Surrogate-model predictions for possibly hypothetical materials (not first-principles results)

Ca3Ga2N4 (space group #15), C_N, in the growth that favours it most
functional: ML-r²SCAN with HSE06 band edges
remark: further charges may be stable
formation energy with the Fermi level at midgap: 2.51 eV